Surrogate-model predictions

ML-HSE06 run on monoclinic HfO2 (space group P21/c), substitutional C on the O site next to substitutional Ag on the Hf site (remark: shallow levels aren't counted) finished: +4/+3 transition level relative to the CBM (downward) = 4.44 eV
estimated HSE06 run on β-Si3N4, Mn_Si-H_i pair (remark: shallow levels aren't counted) finished: depth of the 0/-1 level below the CBM = 3.38 eV